Estimated by a model fitted to DFT

rutile SnO2, complex of Cl substituting for O and Li substituting for Sn
functional: estimated HSE06
remark: shallow levels aren't counted
transition level above valence band (-1/-2): 1.69 eV

diamond, As_C-Cl_C pair
functional: ML-predicted HSE06
remark: shallow levels aren't counted
transition level below conduction band (0/-1): 1.82 eV

ferroelectric orthorhombic HfO2, Sn on Hf's site next to interstitial Ni
functional: surrogate HSE06
remark: shallow levels aren't counted
transition level above valence band (+2/+1): 2.38 eV

wurtzite AlN, Cd on Al's site next to a vacancy of N
functional: estimated HSE06
binding energy, neutral complex from neutral partners: 5.23 eV

SiC (F-43m), vacancy-mediated Ba_C (V_C partner) carrying total charge -4, 3C
functional: ML-HSE06
long-range migration barrier: 4.49 eV

β-Ga2O3 (C2/m), In_Ga substitution next to Ta replacing a Ga atom
functional: ML-HSE06
binding energy for In_Ga(0) + Ta_Ga(0) → In_Ga–Ta_Ga(0): 0.07 eV

Hf0.5Zr0.5O2 in hafnia's polar orthorhombic form, with Hf and Zr in alternate (001) planes, Ti_Zr-Zn_Zr complex
functional: ML-HSE06
neutral-state association energy: 0.38 eV

monoclinic ZrO2, In in place of one Zr atom next to Mn substituting for Zr
functional: estimated HSE06
energy released by the reaction In_Zr(-1) + Mn_Zr(-1) → In_Zr–Mn_Zr(-2): -0.06 eV

GeO2 (P3121), +4 state of C interstitial, α-quartz
functional: ML-r2SCAN
kinetic barrier to long-range diffusion: 1.2 eV

diamond cubic Si (Fd-3m), first-neighbour pair formed by the Sb-on-Si substitution and the Cu interstitial
functional: surrogate HSE06
remark: shallow levels aren't counted
transition level above valence band (+1/0): 0.89 eV

hexagonal La2O3 (P-3m1), Ca on La's site next to Sr on La's site
functional: estimated HSE06
fixed-charge binding energy for Ca_La(0) + Sr_La(0) → Ca_La–Sr_La(0): 0.66 eV

wurtzite GaN, Ti atom occupying a Ga site beside a Li_Ga substitution
functional: surrogate HSE06
remark: shallow levels aren't counted
location of ε(+1/0) above the valence band edge: 0.15 eV